Surrogate-model predictions

α-Ti<sub>3</sub>AlC<sub>2</sub>(0001)/cubic LaRh<sub>2</sub>(110) interface / ML-estimated r2SCAN+rVV10 / work of separation 4.15 J/m²
tetragonal V<sub>8</sub>N(100)/orthorhombic scandium digermanide (021) interface / ML-estimated r2SCAN+rVV10 / work of separation 3.8 J/m²
titanium disilicide (001) [Fddd]/L12 NbRh<sub>3</sub>(111) interface / ML-estimated r2SCAN+rVV10 / work of separation 5.03 J/m²
Imma BaAg2(011) on Pnma SrZnO2(001) / ML-estimated r2SCAN+rVV10 (remark: this method failed a lab check: work of separation) / work of separation 1.41 J/m²
bcc chromium(100)/orthorhombic Na<sub>2</sub>PtO<sub>2</sub>(010) interface / ML-estimated r2SCAN+rVV10 (remark: this method failed a lab check: work of separation) / work of separation 1.87 J/m²
orthorhombic Hf<sub>3</sub>AlN(021)/hexagonal cadmium(10-11) interface / ML-estimated r2SCAN+rVV10 / work of separation 2.63 J/m²
Pm-3m RbCaF3(110) on R-3m RbHoO2(0001) / ML-estimated r2SCAN+rVV10 / work of separation 0.2 J/m²
iron(110) deposited on divanadium carbide (110) / ML-estimated r2SCAN+rVV10 (remark: this method has passed no lab check, and failed one on pairs that react) / work of separation 4.71 J/m²
hexagonal NdGa<sub>2</sub>(0001)/L12 VIr<sub>3</sub>(100) interface / ML-estimated r2SCAN+rVV10 / work of separation 4.21 J/m²
cubic YZn(100)/cubic lutetium titanate (100) interface / ML-estimated r2SCAN+rVV10 (remark: this method failed a lab check: work of separation) / work of separation 2.08 J/m²
orthorhombic titanium digermanide (010)/rhombohedral Sb<sub>2</sub>Te<sub>2</sub>Se(0001) interface / ML-estimated r2SCAN+rVV10 (remark: this method failed a lab check: work of separation) / work of separation 0.46 J/m²
fcc palladium(100)/tetragonal lead chlorofluoride (001) interface / ML-estimated r2SCAN+rVV10 (remark: this method failed a lab check: work of separation) / work of separation 0.8 J/m²
hexagonal rhenium(0001)/stannite Cu<sub>2</sub>CdSnTe<sub>4</sub>(101) interface / ML-estimated r2SCAN+rVV10 (remark: this method failed a lab check: work of separation) / work of separation 2.21 J/m²
orthorhombic yttrium orthoferrite (001)/cubic zinc sulfide (110) interface / ML-estimated r2SCAN+rVV10 / work of separation 1.3 J/m²
hexagonal niobium disilicide (10-10)/bcc sodium(110) interface / ML-estimated r2SCAN+rVV10 / work of separation 1.32 J/m²
tetragonal Hf<sub>3</sub>Te<sub>2</sub>(001)/orthorhombic ruthenium diboride (001) interface / ML-estimated r2SCAN+rVV10 / work of separation 1.32 J/m²
cubic rhodium silicide (100)/L10 NbIr(100) interface / ML-estimated r2SCAN+rVV10 / work of separation 3.96 J/m²
hexagonal zirconium diboride (0001)/orthorhombic Y<sub>4</sub>C<sub>5</sub>(010) interface / ML-estimated r2SCAN+rVV10 / work of separation 4.05 J/m²
tetragonal BaNb<sub>4</sub>O<sub>6</sub>(001)/cubic hafnium nitride (100) interface / ML-estimated r2SCAN+rVV10 / work of separation 1.94 J/m²
I41md NbAs(103) on Immm Nb3B4(001) / ML-estimated r2SCAN+rVV10 / work of separation 3.8 J/m²
hexagonal zinc(0001)/fcc actinium(100) interface / ML-estimated r2SCAN+rVV10 / work of separation 1.9 J/m²
monoclinic CaGa<sub>4</sub>O<sub>7</sub>(100)/hexagonal tungsten disulfide (0001) interface / ML-estimated r2SCAN+rVV10 / work of separation 0.46 J/m²
orthorhombic copper monotelluride (001)/cubic YPd<sub>3</sub>(100) interface / ML-estimated r2SCAN+rVV10 / work of separation 1.87 J/m²
orthorhombic V<sub>3</sub>B<sub>4</sub>(110)/orthorhombic niobium monoboride (001) interface / ML-estimated r2SCAN+rVV10 / work of separation 4.11 J/m²
cubic Cu<sub>3</sub>VS<sub>4</sub>(110)/monoclinic yttrium tantalate (010) interface / ML-estimated r2SCAN+rVV10 / work of separation 0.55 J/m²
ferroelectric orthorhombic hafnium oxide (100)/rhombohedral sodium bifluoride (01-12) interface / ML-estimated r2SCAN+rVV10 / work of separation 0.94 J/m²
hexagonal hafnium(0001)/tetragonal barium peroxide (001) interface / ML-estimated r2SCAN+rVV10 (remark: this method failed a lab check: work of separation) / work of separation 6.9 J/m²
cubic cesium tellurium chloride (110)/1:2 ordered perovskite barium magnesium niobate (11-20) interface / ML-estimated r2SCAN+rVV10 / work of separation 0.68 J/m²
P42/nmc Nb4O5(100) on R-3m NaHF2(01-12) / ML-estimated r2SCAN+rVV10 (remark: this method failed a lab check: work of separation) / work of separation 1.14 J/m²
thallium(0001) deposited on aluminum fluoride (10−10) / ML-estimated r2SCAN+rVV10 (remark: this method failed a lab check: a work of adhesion's change between two substrates) / work of separation 0.26 J/m²
Fm-3m K2PtCl6(100) on Fm-3m CdO(100) / ML-estimated r2SCAN+rVV10 / work of separation 0.27 J/m²
hexagonal beryllium oxide (11-20)/rhombohedral Y<sub>6</sub>WO<sub>12</sub>(01-12) interface / ML-estimated r2SCAN+rVV10 / work of separation 0.85 J/m²